crystal  method  Ec − EF at the interface [eV]
ZnAl2O4(001) with an Ag(111) overlayer  ML-r2SCAN+rVV10 with HSE06 band edges  2.54
TeO2(101) with a Sr(111) overlayer  ML-r2SCAN+rVV10 with HSE06 band edges  1.34
Ru(0001) on TiO2(110) (rutile structure)  ML-r2SCAN+rVV10 with HSE06 band edges  0.52
Hf(0001) on MgWO4(−111) (wolframite structure)  ML-r2SCAN+rVV10 with HSE06 band edges  0.64
SnO2(110) with a Rh(111) overlayer  ML-r2SCAN+rVV10 with HSE06 band edges  0.17
B2O3(01−11) with a Pt(001) overlayer  ML-r2SCAN+rVV10 with HSE06 band edges  4.12
Cu3Au(111) on B2O3(01−11) (trigonal boria structure)  ML-r2SCAN+rVV10 with HSE06 band edges  3.39
CuAu(101) on Sr2TiO4(001) (K2NiF4 structure)  ML-r2SCAN+rVV10 with HSE06 band edges  1.23
BaF2(110) with a Na(110) overlayer  ML-r2SCAN+rVV10 with HSE06 band edges  1.76
ZrSiO4(100) with a Na(110) overlayer  ML-r2SCAN+rVV10 with HSE06 band edges  1.06
Ru(0001) on CaCO3(10−14) (calcite structure)  ML-r2SCAN+rVV10 with HSE06 band edges  3.59
β-silicon nitride-structured Si3N4(0001) with a CuPd(110) overlayer  ML-r2SCAN+rVV10 with HSE06 band edges  4.03
Ir(001) on Si-ended La2SiO5(010) (X1 oxyorthosilicate structure)  ML-r2SCAN+rVV10 with HSE06 band edges  2.91
PbWO4(001) with a Rh(111) overlayer  ML-r2SCAN+rVV10 with HSE06 band edges  1.84
CaTiO3(001) with a Pb(111) overlayer  ML-r2SCAN+rVV10 with HSE06 band edges  0.29
MgTiO3(0001) with a Rh(111) overlayer  ML-r2SCAN+rVV10 with HSE06 band edges  2.28
ZnF2(100) with an Ir(001) overlayer  ML-r2SCAN+rVV10 with HSE06 band edges  2.39
AlN(11−20) with an Os(0001) overlayer  ML-r2SCAN+rVV10 with HSE06 band edges  3.16
Ca(001) on CaO(001) (rock salt structure)  ML-r2SCAN+rVV10 with HSE06 band edges  1.14
NaTaO3(120) with an Al(111) overlayer  ML-r2SCAN+rVV10 with HSE06 band edges  -0.17
bixbyite-structured In2O3(110) with a TiN(001) overlayer  ML-r2SCAN+rVV10 with HSE06 band edges  -0.55
Sn(100) on Bi2O3(010) (bismite structure)  ML-r2SCAN+rVV10 with HSE06 band edges  1.03
Au(001) on YTaO4(−111) (M′-fergusonite structure)  ML-r2SCAN+rVV10 with HSE06 band edges  2.30
SrHfO3(001) with a Mo(110) overlayer  ML-r2SCAN+rVV10 with HSE06 band edges  1.44